# Approximate values from a learned model (not simulated directly)

- ScHfIrCu [F$\bar{4}$3m, #216]: ML-DFT-r2SCAN energy of formation -0.69 eV/atom